This document contains no calculations or measurements, only machine-learned estimates of what each named method would give. Some random noise has been added.

Checked the ML-r2SCAN meta-GGA dopant segregation energy for an interstitial O atom at the interface between Zr5Ge3 (Mn5Si3 type) and Si(111) (remark: an idealized interface) and got about -1.45 eV.
Using ML-r2SCAN meta-GGA, we find that the segregation energy per dopant atom for an interface between a-Hf0.7Al0.3O1.59N0.18 and SiGe(001) containing S substituting for Si (remark: an idealized interface; a learned potential made the glass) is -1.31 eV.
The ML-r2SCAN meta-GGA segregation energy (negative when the best interface site is more stable than a site inside the semiconductor) for substitutional As at the Si(001) face beneath a layer of Pt2Ge (Fe2P type) (remark: an idealized interface) is -0.8 eV.
Next is one N atom in an interstitial position at the interface that SiGe(110) forms with Mo3Ge (remark: an idealized interface), where ML-r2SCAN meta-GGA puts the bulk-to-interface segregation energy at -1.5 eV.
